Estimated by a model fitted to DFT

Calculations on Ca on Ga's site next to Re on Ga's site in wurtzite GaN (P63mc) with ML-predicted HSE06 (remark: shallow levels aren't counted) yield a (0/1-) acceptor level above the valence band of 2.98 eV.